Properties predicted by machine learning for real and hypothetical materials (not simulated directly).

We ran ML-r2SCAN+rVV10 on the tetragonal Ba$_{2}$Nb$_{5}$O$_{9}$(001)/orthorhombic Pd$_{3}$S(001) interface and found that its contact potential difference V$_{CPD}$ is -1.97 eV.
When the L21 Co$_{2}$FeSi(110)/orthorhombic nickel monosilicide (111) interface is calculated with ML-r2SCAN+rVV10, the contact potential difference V$_{CPD}$ is 0.33 eV.
When the rhombohedral bismuth(0001)/CsCl-type NdCd(111) interface is calculated with ML-r2SCAN+rVV10, the contact potential difference V$_{CPD}$ is 1.52 eV.
We ran ML-r2SCAN+rVV10 on the bcc sodium(110)/trigonal Ti$_{3}$O(0001) interface and found that its contact potential difference V$_{CPD}$ is -1.80 eV.
We ran ML-r2SCAN+rVV10 on the monoclinic tantalum diantimonide (10$\bar{1}$)/cubic trivanadium silicide (110) interface and found that its contact potential difference V$_{CPD}$ is 1.02 eV.
We ran ML-r2SCAN+rVV10 on the tetragonal Zr$_{3}$Te(100)/rhombohedral trinickel diselenide (10$\bar{1}$1) interface and found that its contact potential difference V$_{CPD}$ is -1.26 eV.
We ran ML-r2SCAN+rVV10 on the cubic scandium monosulfide (100)/hexagonal carbon(0001) interface, coincidence cell 2 and found that its contact potential difference V$_{CPD}$ is -1.51 eV.
When the cubic niobium nitride (100)/orthorhombic titanium monosilicide (001) interface is calculated with ML-r2SCAN+rVV10, the contact potential difference V$_{CPD}$ is -0.82 eV.
When the orthorhombic BaAg$_{2}$(011)/orthorhombic Ti$_{9}$Se$_{2}$(010) interface is calculated with ML-r2SCAN+rVV10, the contact potential difference V$_{CPD}$ is -1.65 eV.
When Fm-3m Ca(111) on Fm-3m CoSi2(111) is calculated with ML-r2SCAN+rVV10, the contact potential difference V$_{CPD}$ is -2.11 eV.
We ran ML-r2SCAN+rVV10 on the orthorhombic Y$_{3}$Ge$_{4}$(001)/orthorhombic Pd$_{2}$B(010) interface and found that its contact potential difference V$_{CPD}$ is -1.15 eV.
When the bcc sodium(111)/tetragonal Zr$_{9}$S$_{2}$(001) interface is calculated with ML-r2SCAN+rVV10, the contact potential difference V$_{CPD}$ is -0.98 eV.
When P42/mnm RuO2(110) on Pm-3m Pd3Sn(100) is calculated with ML-r2SCAN+rVV10, the contact potential difference V$_{CPD}$ is 0.69 eV.
We ran ML-r2SCAN+rVV10 on the orthorhombic SrNbO$_{3}$(010)/trigonal zirconium ditelluride (0001) interface and found that its contact potential difference V$_{CPD}$ is -2.88 eV.
When the orthorhombic diniobium carbide (100)/face-centered cubic silver(111) interface is calculated with ML-r2SCAN+rVV10, the contact potential difference V$_{CPD}$ is -0.97 eV.
We ran ML-r2SCAN+rVV10 on the delafossite PtCoO$_{2}$(0001)/tetragonal chromium dioxide (100) interface and found that its contact potential difference V$_{CPD}$ is -1.40 eV.
When the pyrite cobalt disulfide (100)/orthorhombic platinum silicide (101) interface is calculated with ML-r2SCAN+rVV10, the contact potential difference V$_{CPD}$ is -0.38 eV.
When the cubic LaRu$_{2}$(111)/cubic cobalt aluminide (111) interface is calculated with ML-r2SCAN+rVV10, the contact potential difference V$_{CPD}$ is -1.75 eV.
We ran ML-r2SCAN+rVV10 on the cubic Sr$_{3}$SnO(100)/cubic lanthanum antimonide (100) interface and found that its contact potential difference V$_{CPD}$ is -0.82 eV.
We ran ML-r2SCAN+rVV10 on the rhombohedral trinickel diselenide (10$\bar{1}$1)/fcc copper(110) interface and found that its contact potential difference V$_{CPD}$ is 0.08 eV.
When the body-centered tetragonal indium(101)/rutile ruthenium dioxide (100) interface, coincidence cell 3 is calculated with ML-r2SCAN+rVV10, the contact potential difference V$_{CPD}$ is -1.89 eV.
When the tetragonal PaAs$_{2}$(001)/hexagonal Sc$_{5}$Ge$_{3}$(10$\bar{1}$0) interface, coincidence cell 2 is calculated with ML-r2SCAN+rVV10, the contact potential difference V$_{CPD}$ is 1.41 eV.
We ran ML-r2SCAN+rVV10 on the orthorhombic FeAl$_{3}$Si$_{2}$(001)/C15 YRh$_{2}$(111) interface and found that its contact potential difference V$_{CPD}$ is 1.12 eV.
We ran ML-r2SCAN+rVV10 on the tetragonal Hf$_{5}$Te$_{4}$(110)/tetragonal HfSiS(001) interface and found that its contact potential difference V$_{CPD}$ is -1.25 eV.